Surrogate-model predictions

HfO2 in Pca21, Ag migration by the interstitial mechanism, polar orthorhombic, charge +2 by estimated r²SCAN → migration barrier 1.69 eV